None of the values below was calculated or measured; each is a machine-learned estimate of what the named method would yield. Some random noise has been added.

In the ML-HSE06 description of a substitutional carbon dopant next to the vanadium interstitial in Ge, the binding energy (positive if they attract) (between neutral defects) is 1.9 eV.
ML-HSE06 puts the binding energy Eb for neutral defects (positive if bound) for Na on Si's site next to interstitial Zr in diamond cubic Si (Fd-3m) at 3.2 eV.
The ML-HSE06 number for the interstitial detachment energy (cost of moving the added interstitial far from the cluster, all species neutral) of diamond cubic Si containing interstitial B attached to the dopant-decorated vacancy S4V is 1.7 eV.
The value we adopt for the ML-HSE06 binding energy (positive if they attract) (between neutral defects) of interstitial F next to interstitial N in diamond-cubic Ge (Fd-3m) is about 2.2 eV.
For one S atom in an interstitial position held at a vacancy with three S on neighbouring lattice sites in diamond cubic Si (Fd-3m, no. 227), we find the ML-HSE06 trap binding energy (last interstitial only, all species neutral, positive if trapped) to be 2.6 eV.
Density functional theory with ML-HSE06 puts the binding energy of the added interstitial for an extra Zn atom between lattice sites attached to a cluster of three Zn substituted next to a vacancy in diamond cubic Si (Fd-3m) (remark: all defects neutral) at about 3.1 eV.
In the case of As on Ge's site next to interstitial Na in zinc-blende SiGe (F-43m, an ordered alloy), the binding energy of the complex (> 0 is attractive) for neutral pair from neutral constituents from ML-HSE06 is 0.3 eV.
What does ML-HSE06 give for the binding energy (positive if they attract) (between neutral defects) of Na_Ge-Naᵢ in α-germanium? 1.7 eV.
For the binding energy (positive if they attract) (between neutral defects) for a substitutional As dopant paired with Nb in an interstitial position (As$_{\mathrm{Ge}}$–Nb$_{\mathrm{i}}$) in Ge, the ML-HSE06 value is 0.3 eV.
With ML-HSE06, the binding energy of the complex for neutral defects (positive = bound) for a pair made of Nb incorporated on the Si sublattice and Au incorporated on the Ge sublattice in zinc-blende SiGe (ordered mixed crystal) is 1.42 eV.
